A fitted model's guesses for real and hypothetical materials.

* Ho2Ga10PdRhAu (space group Cmc21): ML-r2SCAN plasma energy ħω_p 4.07 eV
* PdPtZn4 (space group C2/m): ML-r2SCAN plasma energy ħω_p 7.40 eV
* La2NbO4 (space group P2/m): ML-r2SCAN plasma energy ħω_p 2.31 eV
* Ni2Pd3Ag (space group P-3m1): ML-r2SCAN plasma energy ħω_p 5.60 eV
* Y6NbSb2 (space group P-62m): ML-r2SCAN+rVV10 plasma energy ħω_p 1.58 eV
* YPd2Bi5 (space group Immm): ML-r2SCAN plasma energy ħω_p 4.04 eV
* Zr5TiN6 (space group C2/m): ML-r2SCAN plasma energy ħω_p 7.31 eV
* Y2Pt2Al (space group C2/c): ML-r2SCAN plasma energy ħω_p 3.01 eV
* Lu6TaCa (space group Cmmm): ML-r2SCAN plasma energy ħω_p 2.12 eV
* Ba3CeEr3Sn6Rh (space group F222): ML-r2SCAN plasma energy ħω_p 1.44 eV
* Mn2Co (space group Pnma): ML-r2SCAN plasma energy ħω_p 2.12 eV
* Ni5Ag6Cu (space group Immm): ML-r2SCAN plasma energy ħω_p 4.94 eV
* Ag4AuAl2 (space group P3m1): ML-r2SCAN plasma energy ħω_p 6.55 eV
* Tl2GeRhAl4 (space group Amm2): ML-r2SCAN plasma energy ħω_p 4.75 eV
* Pt2Rh9Sn (space group P4/mmm): ML-r2SCAN plasma energy ħω_p 4.99 eV
* La3PdZn3 (space group Imm2): ML-r2SCAN plasma energy ħω_p 2.83 eV
* Ni5InAl2 (space group Cmmm): ML-r2SCAN plasma energy ħω_p 3.92 eV
* La4Y2Mn3Ru3C3 (space group Cm): ML-r2SCAN plasma energy ħω_p 1.68 eV
* LiYBi (space group I4/mmm): ML-r2SCAN plasma energy ħω_p 2.46 eV
* La2HfGa2Ir3Au (space group R3m): ML-r2SCAN plasma energy ħω_p 3.38 eV
* ScPdGe (space group Pnma): ML-r2SCAN plasma energy ħω_p 3.62 eV
* MoNi5Cu2 (space group I4/mmm): ML-r2SCAN plasma energy ħω_p 3.25 eV
* Ag8Au (space group I4/mmm): ML-r2SCAN plasma energy ħω_p 8.08 eV
* Ti7VP2C3 (space group R-3m): ML-r2SCAN plasma energy ħω_p 2.26 eV
* VWAuCr (space group F-43m): ML-r2SCAN plasma energy ħω_p 3.33 eV
* Ti6IrS2 (space group P-62m): ML-r2SCAN plasma energy ħω_p 3.06 eV
* TiTa2N3 (space group P63/mmc): ML-r2SCAN r2SCAN plasma frequency 3.89 eV
* Ca9Mn3Ni38Ir2 (space group Pmm2): ML-r2SCAN plasma energy ħω_p 2.64 eV
* Th3Cu2 (space group P4/mbm): ML-r2SCAN plasma energy ħω_p 3.39 eV
* Al3CoMoN (space group P21/m): ML-r2SCAN plasma energy ħω_p 2.38 eV
* Mg2IrCu3 (space group R-3m): ML-r2SCAN plasma energy ħω_p 4.69 eV
* HfZnSi (space group Pnma): ML-r2SCAN plasma energy ħω_p 2.39 eV